Output of a DFT surrogate for known or invented materials (not calculations)

compound, symmetry, functional, result
monoclinic Bi2GaKO6, P21/c, ML-r²SCAN, mh* 3 m_e
monoclinic BaO8Ra3W2, P21/m, ML-r²SCAN, mh* 2.0 m_e
orthorhombic F9GeNOTi, P212121, ML-r²SCAN, mh* 32 m_e
rhombohedral molybdenum oxytetrafluoride, R3m, ML-r²SCAN, mh* 16 m_e
monoclinic AgErGe2O6, C2/c, ML-r²SCAN, mh* 7 m_e
trigonal Cl6Fe3LiO2, P-3m1, ML-r²SCAN+U, mh* 2.7 m_e
monoclinic F6SbSm, C2/m, ML-r²SCAN, mh* 1.5 m_e
rhombohedral AlMgRbSb2, R3c, ML-r²SCAN+rVV10, mh* 0.5 m_e
triclinic BiSbSe4, P1, ML-r²SCAN+rVV10, mh* 0.8 m_e
triclinic F2H14O2S21, P-1, ML-r²SCAN+rVV10, mh* 9 m_e
KTlZnB2O5, P-1, ML-r²SCAN, mh* 5 m_e
triclinic C6H8N4O6S2, P1, ML-r²SCAN+rVV10, mh* 7 m_e
tetragonal F6LiMgRh, P42nm, ML-r²SCAN, mh* 20 m_e
tetragonal CaH6Mg2, P4/mmm, ML-r²SCAN, mh* 0.8 m_e
Cu3Mn2Ta2O12, Pn-3, ML-r²SCAN+U, mh* 4 m_e
tetragonal Nd10S19, P42/n, ML-r²SCAN, mh* 1.6 m_e
BaZn5Cu2WF19, P21/c, ML-r²SCAN+U, mh* 20 m_e
Cs2Bi2PuS6, C2/m, ML-r²SCAN+rVV10, mh* 1.8 m_e
tetragonal ordered SrSe0.75S0.25, P4/mmm, ML-r²SCAN+rVV10, mh* 0.8 m_e
rhombohedral CoO6Sb2Zn, R3, ML-r²SCAN+U, mh* 3.0 m_e
monoclinic C2Cl10KLa5, P21/c, ML-r²SCAN+rVV10, mh* 12 m_e
rhombohedral ordered Mg0.5Cd0.5Cl2, R-3m, "ML-r²SCAN+rVV10, averaged at 300 K", average effective mass of holes 2.9 m_e
triclinic C22H42N4MnO6, P-1, ML-r²SCAN+rVV10, mh* 33 m_e
Dy3Tl3Te2Se4, R-3c, ML-r²SCAN+rVV10, mh* 0.29 m_e